Sc3RuAg2 (P4/mmm) by ML-r2SCAN meta-GGA → resistivity times mean free path along best axis 11.1 ×10⁻¹⁶ Ω m²
Ca2NiAuN (P4/mmm) by ML-r2SCAN meta-GGA → resistivity times mean free path along best axis 12.4 ×10⁻¹⁶ Ω m²
Sc2PdAl3 (P63/mmc) by ML-r2SCAN meta-GGA → resistivity times mean free path along best axis 12.8 ×10⁻¹⁶ Ω m²
La₈Pt₃RhSeO₃ (P2₁/m, #11) by ML-r2SCAN+rVV10 → resistivity times mean free path along best axis 25.5 ×10⁻¹⁶ Ω m²
YRh₅Sn₂ (Immm, #71) by ML-r2SCAN meta-GGA → resistivity times mean free path along best axis 12.7 ×10⁻¹⁶ Ω m²
GaMn₆Cu (P4/mmm, #123) by ML-r2SCAN meta-GGA → resistivity times mean free path along best axis 12.6 ×10⁻¹⁶ Ω m²
UNb₂Si₂Pd₄Pt (R-3m, #166) by ML-r2SCAN meta-GGA → resistivity times mean free path along best axis 18.5 ×10⁻¹⁶ Ω m²
Sr₂Pt₆SiB (R-3m, #166) by ML-r2SCAN meta-GGA → resistivity times mean free path along best axis 22.0 ×10⁻¹⁶ Ω m²